# Approximate values from a learned model for possibly hypothetical materials

Calculations on CdF4Sr (P-1, No. 2) with ML-r²SCAN (remark: without LO-TO splitting) yield an ω_max(Γ) of 411 cm⁻¹. With ML-r²SCAN, we obtain for melt-quenched amorphous 70.2SiO2·23.4SrO·6.4Al2O3 (remark: a learned potential made the glass) a formation energy E_f of -3.06 eV atom⁻¹. With ML-r²SCAN, we obtain for a WSi/a-HfO2 gate stack, with 2 O/nm² at the interface (remark: a learned potential made the glass; this method failed a lab check) a metal gate effective work function of 4.34 eV. With ML-r2SCAN+rVV10 with HSE06 band edges, we obtain for the arsenic pentoxide (110)/bismuth oxybromide (001) heterojunction a valence-band offset (film minus the substrate) of -0.39 eV. With ML-r2SCAN with HSE06 band edges, we obtain for a substitutional Ga impurity at the Ti site (Ga_Ti) in Ba2O4Ti (P2_1/c, No. 14) (remark: further charges may be stable) an ε(0/-1) − Ev of 1.41 eV. Calculations on AuCuSe2 (C2/m, No. 12) with ML-r2SCAN+rVV10 yield a plasma energy ħω_p of 2.82 eV. With ML-r²SCAN, we obtain for amorphous Zr66B30Si4 oxynitride with 88% N (remark: a learned potential made the glass) a dielectric constant κ (static) of 23.8. Calculations on Te on K's site in K2Pt (Fm-3m) with ML-DD-RSH-CAM (remark: further charges may be stable) yield an ε(+1/0) − Ev of 2.11 eV. Calculations on a substitutional Si impurity at the Al site (Si_Al) in ordered AgAlSe1.5S0.5 (C2, No. 5) (under the most favorable growth conditions for the defect) with ML-r2SCAN with HSE06 band edges (remark: further charges may be stable) yield a formation energy (EF = Eg/2) of 0.63 eV. Calculations on a missing S atom (v_S) in Hf4S12Sc2Sr (C2/m, No. 12) with ML-r2SCAN with HSE06 band edges (remark: further charges may be stable) yield an ε(0/-1) − Ev of 2.45 eV. Calculations on the interface of BiAl0.75Sc0.25O3 with potassium tantalate on a (001) CaTiO3 substrate with an ML model of a dielectric-dependent hybrid + spin-orbit coupling (remark: this method failed a lab check) yield a valence-band offset (first layer minus the second layer) of 1.14 eV. Calculations on the AsMnNb2 (110) surface (Fm-3m, No. 225) with ML-r²SCAN yield a surface energy σ of 1.34 J/m2. Calculations on the (314) surface of VIr8 (I4/mmm) with ML-r²SCAN yield a surface energy σ of 2.91 J/m2. Calculations on H at an interstitial site (H_i) in SSn (Cmcm, No. 63) with an ML model of the study of a defect (r2SCAN+rVV10, against HSE06's band edges) (remark: further charges may be stable) yield a ΔHf of the defect at EF = E_VBM + Eg/2 in its most favorable growth limit of 1.51 eV. With ML-r2SCAN+rVV10, we obtain for AsCdInS (Pmn2_1, No. 31) (remark: without LO-TO splitting) an ω_max(Γ) of 290 cm⁻¹. With ML-r2SCAN+rVV10 with HSE06 band edges, we obtain for Sb on Br's site in Cs3CaSn2Br9 (P-3c1) (remark: further charges may be stable) an ε(0/-1) − Ev of 0.86 eV. With ML-r2SCAN with HSE06's shift, we obtain for amorphous As36Ga30S34 (remark: a learned potential made the glass; this method failed a lab check) an estimated Tauc band gap of 1.47 eV. Calculations on HgIn(01-12)/β-Co(111) with ML-r2SCAN+rVV10 (remark: this method failed a lab check) yield a work of separation (WoS) of 2.37 J/m2. With ML-r2SCAN+D3, we obtain for a-Te-As-Se-Ge (40 at.% As, 9 at.% Se and 5 at.% Ge, balance Te) (remark: a learned potential made the glass) an estimated gap without tail states of 1.10 eV. With ML-r²SCAN, we obtain for CuPo3Rh (C2/c, No. 15) an estimated bandgap energy of 0.00 eV. With ML-HSE06 + spin-orbit coupling, we obtain for the interface of AlGaN (50% Al) with MgZnO (18.75% Mg) on a (0001) GaN substrate (remark: this method failed a lab check) a conduction-band offset (second layer minus the first layer) of -0.73 eV. Calculations on a-HfSrScON (28.3 at.% Hf, 7.5 at.% Sr, 3.5 at.% Sc, 43.1 at.% O and 17.6 at.% N) with ML-r2SCAN with HSE06's shift (remark: a learned potential made the glass; this method failed a lab check) yield an estimated Tauc band gap of 3.69 eV. Calculations on GeNiO2 (P1, No. 1) with ML-r2SCAN+U and HSE06 yield a static k value of 15.1. Calculations on Ba2O4Zr (I4/mmm, No. 139) (T/K = 300) with ML-r²SCAN yield a monoisotopic lattice thermal conductivity of 3.7 W/(m K).